Machine-learning estimates, not calculations

With ML-r2SCAN+rVV10, we obtain for I4/mcm Ir$_3$Si(001)/Fm-3m ZrB$_{12}$(100) a work of separation W$_{sep}$ of 5.28 J/m2. Calculations on Pm-3m NbIr3(110) on Pnma Bi2S3(100) with ML-r2SCAN+rVV10 (remark: this method failed a lab check: work of separation) yield a work of separation W$_{sep}$ of 2.31 J/m2. Calculations on Cmcm Y3Ge4(001) on P21/c MoO2(10-1) with ML-r2SCAN+rVV10 yield a work of separation W$_{sep}$ of 1.79 J/m2. With ML-r2SCAN+rVV10, we obtain for P-3m1 Ba5Nb4O15(0001) on P63/mmc K3As(10-10) a work of separation W$_{sep}$ of 0.84 J/m2. Calculations on P63/mmc Mg(0001) on I4/mmm La2BiO2(101) with ML-r2SCAN+rVV10 yield a work of separation W$_{sep}$ of 1.15 J/m2. With ML-r2SCAN+rVV10, we obtain for Fm-3m Ir(111)/Fd-3m Ge(100) (remark: this method failed a lab check: work of separation) a work of separation W$_{sep}$ of 3.08 J/m2. Calculations on Pnma FeB(001) on Pm-3m PaIr3(100) with ML-r2SCAN+rVV10 yield a work of separation W$_{sep}$ of 4.74 J/m2. Calculations on Pm-3m K$_3$AuO(110)/R-3m B$_6$P(10-11) with ML-r2SCAN+rVV10 yield a work of separation W$_{sep}$ of 0.68 J/m2. Calculations on Fm-3m Al(111)/P4$_1$2$_1$2 SiO$_2$(100) with ML-r2SCAN+rVV10 (remark: this method failed a lab check: work of separation) yield a work of separation W$_{sep}$ of 2.04 J/m2. With ML-r2SCAN+rVV10, we obtain for Pm-3m RuAl(100)/I4/mmm Pt$_2$Si(101) a work of separation W$_{sep}$ of 3.95 J/m2. With ML-r2SCAN+rVV10, we obtain for P6$_3$/mmc TaS$_2$(0001)/P-4m2 AlInAs$_2$(100) [zincblende (110)] (remark: this method failed a lab check: work of separation) a work of separation W$_{sep}$ of 0.62 J/m2. With ML-r2SCAN+rVV10, we obtain for P-62m TaN(10-10)/Cmce BaSiN$_2$(010) (remark: this method failed a lab check: work of separation) a work of separation W$_{sep}$ of 1.03 J/m2. With ML-r2SCAN+rVV10, we obtain for P6$_3$/mmc Ta$_4$AlC$_3$(0001)/P6$_3$/mmc Ti$_3$Al(0001) a work of separation W$_{sep}$ of 4.67 J/m2. Calculations on I4/mmm In(101) on P4/nmm NdSF(001) with ML-r2SCAN+rVV10 (remark: this method failed a lab check: work of separation) yield a work of separation W$_{sep}$ of 0.56 J/m2. With ML-r2SCAN+rVV10, we obtain for P-3m1 ZrTe$_2$(0001)/P-3m1 Ag$_2$F(10-10) a work of separation W$_{sep}$ of 0.68 J/m2. With ML-r2SCAN+rVV10, we obtain for P6$_3$/mmc Tm(0001)/Pm-3m RuAl(100) a work of separation W$_{sep}$ of 5.09 J/m2. Calculations on P4$_2$/mnm RuO$_2$(100)/Cmce BaSiN$_2$(010) with ML-r2SCAN+rVV10 (remark: this method failed a lab check: work of separation) yield a work of separation W$_{sep}$ of 1.13 J/m2. With ML-r2SCAN+rVV10, we obtain for P6/mmm ZrB$_2$(10-11)/Pm-3m YAg(110) a work of separation W$_{sep}$ of 2.66 J/m2. Calculations on Cmcm HfGe2(010) on Fm-3m Xe(111) with ML-r2SCAN+rVV10 (remark: this method failed a lab check: work of separation) yield a work of separation W$_{sep}$ of 0.3 J/m2. With ML-r2SCAN+rVV10, we obtain for Cmcm NiB(110) on Fm-3m ScSe(100) a work of separation W$_{sep}$ of 2.6 J/m2. Calculations on Fm-3m Co$_2$MnGa(110)/Pm-3m Ti$_3$AlC(111) with ML-r2SCAN+rVV10 yield a work of separation W$_{sep}$ of 4.33 J/m2. With ML-r2SCAN+rVV10, we obtain for Cd(0001)/CaMoO$_4$(001) (remark: this method failed a lab check: a work of adhesion's change between two substrates) a work of separation W$_{sep}$ of 0.38 J/m2. Calculations on Fm-3m Ca(100)/I4/mmm OsAl$_2$(110) with ML-r2SCAN+rVV10 (remark: this method failed a lab check: work of separation) yield a work of separation W$_{sep}$ of 2.23 J/m2. With ML-r2SCAN+rVV10, we obtain for P4/mmm TaRu(101) on P42/mnm IrO2(100) a work of separation W$_{sep}$ of 5.21 J/m2.